Compound  Space group  Method  Result
AgCu2SbTe4  Pmn21  ML-r2SCAN  calculated density 6.10 g/cm^3
selenium trioxide  P2<sub>1</sub>/c, monoclinic  ML-r2SCAN+rVV10  F<sub>vib</sub>(298 K) 53 meV atom⁻¹